Crystal; Functional; Remark; n-type Schottky barrier [eV]
Cu(100)/single-layer PbI2; ML-r2SCAN+rVV10 with HSE06 band edges; this method failed a lab check; -0.2
monolayer ZrNCl on Pd(110); ML-r2SCAN+rVV10 with HSE06 band edges; this method failed a lab check; 0.1
W(111)/single-layer PdS2; ML-r2SCAN+rVV10 with HSE06 band edges; this method failed a lab check; 1.3
TaS2/single-layer PtTe2; ML-r2SCAN+rVV10 with HSE06 band edges; this method failed a lab check; 1.1
Ti(0001)/single-layer InSe; ML-r2SCAN+rVV10 with HSE06 band edges; this method failed a lab check; 1.0
RhTe2/single-layer PtS2; ML-r2SCAN+rVV10 with HSE06 band edges; this method failed a lab check; 0.9
Mo(111)/single-layer MoTe2; ML-r2SCAN+rVV10 with HSE06 band edges; this method failed a lab check; 0.6
Mo(110)/single-layer MoSe2; ML-r2SCAN+rVV10 with HSE06 band edges; this method failed a lab check; 0.8
monolayer BiOI on NbS2; ML-r2SCAN+rVV10 with HSE06 band edges; this method failed a lab check; 1.3
Ir(110)/single-layer Bi2Te3; ML-r2SCAN+rVV10 with HSE06 band edges; this method failed a lab check; -0.5
monolayer arsenene on Pt(110); ML-r2SCAN+rVV10 with HSE06 band edges; this method failed a lab check; 0.9
monolayer arsenene on Pb(100); ML-r2SCAN+rVV10 with HSE06 band edges; this method failed a lab check; 0.6
ZrSiTe/single-layer BiOCl; ML-r2SCAN+rVV10 with HSE06 band edges; this method failed a lab check; 0.2
NiSi2(110)/single-layer GeS; ML-r2SCAN+rVV10 with HSE06 band edges; this method failed a lab check; 1.2
NiSi2(111)/single-layer PtSe2; ML-r2SCAN+rVV10 with HSE06 band edges; this method failed a lab check; 0.8
monolayer SnSe2 on TiN(100); ML-r2SCAN+rVV10 with HSE06 band edges; this method failed a lab check; 0.0
monolayer α-In2Se3 (tetrahedral In down) on graphite; ML-r2SCAN+rVV10 with HSE06 band edges; this method failed a lab check; 0.5
Ta2Se/single-layer ZrS3; ML-r2SCAN+rVV10 with HSE06 band edges; this method failed a lab check; 0.1
monolayer arsenene on Sc(0001); ML-r2SCAN+rVV10 with HSE06 band edges; this method failed a lab check; 1.2
Cu(111)/single-layer ZrS3; ML-r2SCAN+rVV10 with HSE06 band edges; this method failed a lab check; 0.2
Ta(110)/single-layer Bi2Se3; ML-r2SCAN+rVV10 with HSE06 band edges; this method failed a lab check; -0.4
Ti(10-10)/single-layer GaS; ML-r2SCAN+rVV10 with HSE06 band edges; this method failed a lab check; 1.7
Cu3Au(111)/single-layer MoS2; ML-r2SCAN+rVV10 with HSE06 band edges; this method failed a lab check; 0.5
TiC(100)/single-layer PdS2; ML-r2SCAN+rVV10 with HSE06 band edges; this method failed a lab check; 0.6